crystal  space group  case  functional  remark  result
orthorhombic Ba$_{2}$CaAsP  No. 36  at 300 K  ML-r2SCAN+rVV10  -  isotopically pure lattice thermal conductivity 1.51 W/(m K)
(212) tetragonal Sr$_{2}$LaGaO surface  No. 123  -  ML-r2SCAN+rVV10  -  surface energy 0.93 J/m²
1:2 ordered perovskite Ba$_{3}$MgNb$_{2}$O$_{9}$(10$\bar{1}$2) on top of tetragonal ZnSnAs$_{2}$(110)  -  -  ML-r2SCAN+rVV10  this method failed a lab check  work of separation 0.84 J/m²
hexagonal Ba$_{3}$AsN  No. 194  Ba interstitial, in the growth that favours it most  ML-r2SCAN+rVV10 with HSE06 band edges  further charges may be stable  formation energy with Fermi level in mid gap 2.77 eV
Al$_{45}$B$_{26}$C$_{11}$N$_{18}$ glass (at.%, mass density 2.394 g cm⁻³)  -  -  ML-r2SCAN+rVV10  a learned potential made the glass  Young's modulus 185 GPa
Ba3InGa2O8  C2/m  (110) surface  ML-r2SCAN  -  ionization potential 4.65 eV
α-Pt$_{2}$Si(112) deposited on rock-salt MgO(100)  -  -  ML-r2SCAN+rVV10 with HSE06 band edges  this method failed a lab check  electron barrier 4.12 eV
cubic Sr$_{8}$La$_{3}$TaAl$_{4}$O$_{21}$  No. 225  at 300 K  ML-r2SCAN  -  isotopically pure lattice thermal conductivity 1.99 W/(m K)
film of crystalline AlIr on SiO$_{2}$  -  -  ML-r2SCAN  a learned potential made the glass; this method failed a lab check  effective work function 4.32 eV
monolayer Sb2Te3 on Re(10-10)  -  -  ML-r2SCAN+rVV10  -  unrelaxed work of separation 3.46 J/m²
(012) orthorhombic Cr$_{5}$B$_{4}$ surface  No. 59  -  ML-r2SCAN  -  surface energy 3.15 J/m²
monoclinic TlCuSbSe$_{3}$  No. 11  neutral vacant Cu site, Cu-rich  ML-r2SCAN+rVV10  -  defect formation energy 0.58 eV
Sb$_{54}$P$_{6}$Te$_{22}$Se$_{18}$ glass (at.%)  -  -  ML-r2SCAN with HSE06's shift  a learned potential made the glass; this method failed a lab check  estimated Tauc gap 0.46 eV
triclinic C$_{12}$H$_{9}$ClN$_{4}$OS  No. 2  -  ML-r2SCAN+rVV10  -  mean electron mass 6.7 electron masses
film of Nb$_{3}$Hf on Al$_{2}$O$_{3}$  -  -  ML-r2SCAN  a learned potential made the glass; this method failed a lab check  effective work function 3.78 eV
Be3Al2Ti4  C2  (100) surface  ML-BEEF-vdW, on RPBE's structures  -  adsorption energy of O by BEEF-vdW -2.94 eV
amorphous Sr93La7 oxynitride with 64% N  -  -  ML-r2SCAN+rVV10  a learned potential made the glass  Young's modulus 38.2 GPa
Sc$_{3}$In/InGaP$_{2}$(001) Schottky junction  -  -  ML-r2SCAN with HSE06 band edges  this method failed a lab check  electron barrier 0.52 eV
orthorhombic Zr$_{32}$Nb$_{3}$Cu$_{21}$Pd$_{8}$  No. 25  -  ML-r2SCAN  -  plasma frequency 2.11 eV
(Ta$_{2}$O$_{5}$)$_{0.504}$(Bi$_{2}$O$_{3}$)$_{0.177}$(WO$_{3}$)$_{0.23}$(Al$_{2}$O$_{3}$)$_{0.088}$ glass  -  -  ML-r2SCAN  a learned potential made the glass  static dielectric constant 17.5
GaSi3C3N  Pm  Ni on Si's site  ML-HSE06  further charges may be stable  transition level above valence band (+1/0) 0.39 eV
(B$_{2}$O$_{3}$)$_{0.276}$(Al$_{2}$O$_{3}$)$_{0.216}$(SiO$_{2}$)$_{0.403}$(ZnO)$_{0.104}$ glass  -  -  ML-r2SCAN  a learned potential made the glass  static dielectric constant 5.07
(BaO)$_{0.548}$(Nb$_{2}$O$_{5}$)$_{0.253}$(Y$_{2}$O$_{3}$)$_{0.116}$(MgO)$_{0.082}$ glass  -  -  ML-r2SCAN+rVV10  a learned potential made the glass  density 4.98 g/cm³
orthorhombic Pd$_{3}$B(010) on top of rhombohedral PdCoO$_{2}$(01$\bar{1}$5)  -  -  ML-r2SCAN+rVV10  this method failed a lab check  work of separation 2.65 J/m²